Machine-learning estimates for materials that may not exist (not first-principles results):

KRbHfO3 (#62) by ML-DFT-r2SCAN -> mean electron mass 0.51 m_e
Ba6Rh2PCl3 (C2/m) by ML-r2SCAN+rVV10 -> mean electron mass 1.21 m_e
SrHf3O6 (#65) by ML-DFT-r2SCAN -> mean electron mass 1.13 m_e
Ca5ZnN4 (#44) by ML-DFT-r2SCAN -> mean electron mass 0.38 m_e
Rb3HFCl (#19) by ML-r2SCAN+rVV10 -> mean electron mass 0.84 m_e
CdIn2GeP4 (I-4) by ML-r2SCAN+rVV10 -> mean electron mass 0.090 m_e
SrCuCrS3 (#63) by ML-DFT-r2SCAN -> mean electron mass 1.43 m_e
C16H13BrO2S (#2) by ML-r2SCAN+rVV10 -> mean electron mass 6.8 m_e
SrLaAgTe2S (#63) by ML-r2SCAN+rVV10 -> mean electron mass 0.61 m_e
SrLiSn6Br15 (#36) by ML-r2SCAN+rVV10 -> mean electron mass 0.89 m_e
Hf6IrMo11O48 (#8) by ML-r2SCAN+rVV10 -> mean electron mass 9.4 m_e
NOF (#33) by ML-r2SCAN+rVV10 -> mean electron mass 5.5 m_e